crystal, functional, remark, unrelaxed work of separation [J m⁻²]
a-ZrO2 with a ZrPd overlayer, ML-r2SCAN meta-GGA, a learned potential made the glass, 3.50
"a-HfSiO4 with a crystalline HfWC2 overlayer, interfacial oxygen 4.5 nm⁻²", ML-r2SCAN meta-GGA, a learned potential made the glass, 1.99
a-SiO2 with a Pd3Mo overlayer, ML-r2SCAN meta-GGA, a learned potential made the glass, 0.38
"a-ZrO2 with a crystalline W3OsC4 overlayer, interfacial oxygen 4.5 nm⁻²", ML-r2SCAN meta-GGA, a learned potential made the glass, 3.32
crystalline Ta3MoC4 on amorphous HfO2, ML-r2SCAN meta-GGA, a learned potential made the glass, 1.84
a-HfSiO4 with a crystalline NiRu overlayer, ML-r2SCAN meta-GGA, a learned potential made the glass, 0.96
a-HfO2 with a VTi overlayer, ML-r2SCAN meta-GGA, a learned potential made the glass, 4.03
largely disordered Zr3Os on amorphous ZrO2, ML-r2SCAN meta-GGA, a learned potential made the glass, 4.36